Machine-learning estimates, not calculations

Calculations on the tetragonal ZrO2(001)/cubic CsPbCl3(100) interface with ML-r2SCAN+rVV10 yield a work of separation W_sep of 0.43 J m⁻².
With ML-r2SCAN+rVV10, we obtain for P63mc InN(11-20) on F-43m InAs(110) a work of separation W_sep of 1.32 J m⁻².
Calculations on the tetragonal Nb4N5(100)/trigonal MgI2(0001) interface with ML-r2SCAN+rVV10 (remark: this method failed a lab check: work of separation) yield a work of separation W_sep of 0.5 J m⁻².
With ML-r2SCAN+rVV10, we obtain for I41/amd Mo2N(001) on I-42d CdSnAs2(100) (remark: this method failed a lab check: work of separation) a work of separation W_sep of 2.12 J m⁻².
Calculations on the perovskite KMgH3(110)/half-Heusler VFeSb(110) interface with ML-r2SCAN+rVV10 yield a work of separation W_sep of 2.01 J m⁻².
With ML-r2SCAN+rVV10, we obtain for the cubic YB12(110)/cubic NbRuSb(110) interface (remark: this method failed a lab check: work of separation) a work of separation W_sep of 3.32 J m⁻².
With ML-r2SCAN+rVV10, we obtain for Fm-3m PbTe(100) on P-3m1 MgBr2(0001) a work of separation W_sep of 0.21 J m⁻².
Calculations on P63/mmc Mg(0001) on Fm-3m NaBr(110) with ML-r2SCAN+rVV10 (remark: this method failed a lab check: work of separation) yield a work of separation W_sep of 0.22 J m⁻².
Calculations on the hexagonal Re(10-10)/hexagonal Dy(0001) interface with ML-r2SCAN+rVV10 yield a work of separation W_sep of 4.02 J m⁻².
With ML-r2SCAN+rVV10, we obtain for the antifluorite Ir2P(111)/cubic Mo3Si(111) interface a work of separation W_sep of 5.09 J m⁻².
Calculations on the cubic TaC(100)/cubic HoTl(110) interface with ML-r2SCAN+rVV10 yield a work of separation W_sep of 2.12 J m⁻².
Calculations on Pa-3 RuTe2(100) on I4/mmm Ca4P2O(001) with ML-r2SCAN+rVV10 yield a work of separation W_sep of 0.57 J m⁻².